Machine-learning estimates, not calculations

monoclinic ZrO2, nearest-neighbour pair of Hf at a site normally held by Zr and the Li interstitial
functional: ML-estimated HSE06
E_B (neutral): 0.01 eV

α-quartz SiO2 [P3221], extra Si atom between lattice sites paired with substitutional Nb on the Si site at nearest-neighbour distance
functional: ML-HSE06
complex binding energy, Nb_Si(-1) + Si_i(0) → Nb_Si–Si_i(-1): 2.16 eV

4H-SiC [P63mc], interstitial vanadium atom adjacent to substitutional gallium on the silicon site
functional: ML-estimated HSE06
pairing energy (energy cost of separating the pair) for Ga_Si^- + vanadium_i^+ ⇌ (Ga_Si-vanadium_i)^0: 0.86 eV

c-diindium trioxide, complex of a vanadium interstitial and zirconium replacing indium
functional: ML-HSE
E_b for neutral pair from neutral constituents (isolated defects minus complex): -0.32 eV